Learned estimates of DFT results

[ML-DFT-HSE06] Ba3Te4S in No. 140: predicted band gap = 1.06 eV
[ML-r2SCAN+rVV10 with HSE06 band edges] BaZrO3(110) [Pm-3m]/ScSb(110) [F-43m] interface: valence offset (film less substrate) = -3.32 eV
[ML-DFT-r2SCAN] NaCu2 in No. 227, (100) surface: work function = 3.18 eV
[ML-DFT-r2SCAN] CdVO3F in No. 11, temperature: 300 K: isotopically pure lattice thermal conductivity = 2.20 W/(m K)